Machine-learning estimates, not calculations

estimated r²SCAN+rVV10 gives hexagonal CrSi₂(101̄0) grown on rock-salt MgO(100) a separation work of 1.01 J/m2.

estimated r²SCAN+rVV10 predicts that trigonal Ag₂F(101̄0) grown on fcc Au(100) has a separation work of 1.79 J/m2.

estimated r²SCAN+rVV10 predicts that bcc Cs(100) grown on cubic TiC(100) has a separation work of 0.51 J/m2.

estimated r²SCAN+rVV10 predicts that orthorhombic ScSi(010) grown on cubic Rb₂PbCl₆(111) (remark: this method failed a lab check: work of separation) has a separation work of 2.48 J/m2.

estimated r²SCAN+rVV10 predicts that Fd-3m Lu2Ti2O7(100) on R-3c AlF3(01-12) has a separation work of 1.36 J/m2.

estimated r²SCAN+rVV10 gives hexagonal AlB₂(0001) grown on orthorhombic BaAg₂(011) a separation work of 1.52 J/m2.

estimated r²SCAN+rVV10 gives cubic ZrRh₃(110) grown on cubic SrN₂O₆(110) (remark: this method failed a lab check: work of separation) a separation work of 2.14 J/m2.

estimated r²SCAN+rVV10 predicts that hexagonal Ta₂AlC(0001) grown on monoclinic Zn₂V₂O₇(110) (remark: this method failed a lab check: work of separation) has a separation work of 3.04 J/m2.

estimated r²SCAN+rVV10 gives hexagonal Pr(0001) grown on trigonal Ag₂F(011̄1) a separation work of 2.78 J/m2.

estimated r²SCAN+rVV10 predicts that cubic TiRu(111) grown on hexagonal Tb(101̄1) has a separation work of 3.94 J/m2.

estimated r²SCAN+rVV10 gives hexagonal NiSb(101̄0) grown on tetragonal BiOCl(001) (remark: this method failed a lab check: work of separation) a separation work of 0.21 J/m2.

estimated r²SCAN+rVV10 gives antifluorite Na₂O(110) grown on cubic ZnS(100) a separation work of 1.18 J/m2.

estimated r²SCAN+rVV10 predicts that rock-salt NdSb(100) grown on hexagonal LaBr₃(112̄0) (remark: this method failed a lab check: work of separation) has a separation work of 0.39 J/m2.

estimated r²SCAN+rVV10 gives cubic Nb₃Pt(111) grown on bcc K(111) a separation work of 1.2 J/m2.

estimated r²SCAN+rVV10 gives R-3m Sb2Te3(0001) on Fm-3m Ar(111) a separation work of 0.14 J/m2.

estimated r²SCAN+rVV10 predicts that P6/mmm HfB2(11-20) on Fm-3m Rh(100) has a separation work of 5.4 J/m2.